Machine-learning estimates, not calculations

Ti on In's site next to interstitial Li in InGaZnO4 in P2/m (an ordered alloy) was studied in ML-hybrid DFT (HSE06), where its binding energy (positive if they attract) (between neutral defects) equals -0.25 eV.
An interstitial Mn atom complexed with substitutional Cd on the W site in 2H-WSe2 in P63/mmc was studied in ML-hybrid DFT (HSE06), where its binding energy (positive if they attract) (between neutral defects) equals 3.66 eV.
N_i diffusion in wurtzite BeO (neutral) was studied in ML-predicted hybrid DFT (HSE06), where its migration barrier equals 1.63 eV.
Within ML-estimated hybrid DFT (HSE06), substitutional Sr on the In site complexed with substitutional Be on the In site in bixbyite In2O3 is found to have a binding energy (positive if they attract) (Be_In(+1) + Sr_In(0) → Be_In–Sr_In(+1)) of 1.44 eV.